Compound & Symmetry & Case & Method & Remark & Result \\
\hline
monoclinic C$_2$HAgN$_4$O$_2$ & P2$_1$/c, #14 & - & ML-r2SCAN+rVV10 & - & m$_h$* 6.3 m_e \\
monoclinic TaMo$_5$C$_3$ & C2/m, #12 & (010) facet & ML-DFT-r2SCAN & - & workfunction 3.91 eV \\
amorphous Al$_2$O$_3$ with a Mo$_3$Nb metal gate & - & - & ML-DFT-r2SCAN & a learned potential made the glass; this method failed a lab check & effective work function (EWF) 3.95 eV \\
rhombohedral ordered Sn$_{0.75}$Ge$_{0.25}$Cl$_2$ & R$\bar{3}$m, #166 & - & ML-r2SCAN+rVV10 & - & m$_h$* 2.11 m_e \\
tetragonal Ba$_2$ZnN$_2$(001)/tetragonal ZnGa$_2$S$_4$(100) & - & - & ML-r2SCAN+rVV10 & this method failed a lab check & work of separation per unit area 0.68 J/m² \\
orthorhombic CaBrF & Pnma, #62 & - & ML-r2SCAN+rVV10 & - & conduction-band effective mass 0.64 m_e \\
arsenene monolayer in contact with Sn(100) & - & - & ML-r2SCAN+rVV10 with HSE06 band edges & this method failed a lab check & electron injection barrier 0.70 eV \\
Sb$_2$Te$_3$ monolayer in contact with 1T-TaSe$_2$ & - & - & ML-r2SCAN+rVV10 with HSE06 band edges & this method failed a lab check & electron injection barrier 0.39 eV \\